| Formula | Space group | Case | Method | Depth of the defect's deepest level from the nearer band edge [eV] |
|---|---|---|---|---|
| Al4Sb3As | P-43m | copper substitutional on antimony (Cu_{Sb}) | ML-r²SCAN+rVV10, against HSE06's band edges | 0.5 |